{"formula": "CoNi4Pt3", "sg": "P4mm", "xc": "ML-r2SCAN meta-GGA", "ν": 0.317}
{"formula": "Ba7Ca2Ag6Sb4As4", "sg": "P21", "xc": "ML-r²SCAN+rVV10 and r²SCAN", "hydrostatic charge coefficient dh (absolute value) [pC/N]": 0.21}
{"formula": "caesium fluoride", "sg": "Pm-3m", "xc": "ML-r²SCAN and r²SCAN+rVV10", "highest polar LO phonon frequency [cm⁻¹]": 251}
{"formula": "SrAuLa6", "sg": "P4/mmm", "xc": "ML-r2SCAN meta-GGA", "CIELAB lightness L*": 85.8}
{"formula": "C3CaPd3SbY2", "sg": "Fmm2", "xc": "ML-r2SCAN meta-GGA", "elastic stiffness C33 [GPa]": 170}
{"formula": "B2GeMgO6", "sg": "R-3", "xc": "ML-r²SCAN+U and HSE06", "infrared intensity IIR of the strongest IR-active phonon [km/mol]": 4920}
{"formula": "AgIn5S8", "sg": "F-43m", "xc": "ML-r2SCAN meta-GGA", "maximum ωLO(Γ) [cm⁻¹]": 340}
{"formula": "HfIr2Mg3NiTi2", "sg": "Amm2", "xc": "ML-r2SCAN meta-GGA", "imaginary dielectric function ε2 (interband only) at 0.75 eV": 51.2}